Estimated by a model fitted to DFT

When the P6/mmm HfB₂ (11-20)/P6₃/mmc Tm (10-10) interface is calculated with ML-estimated r²SCAN+rVV10, the separation work is 4.5 J/m^2.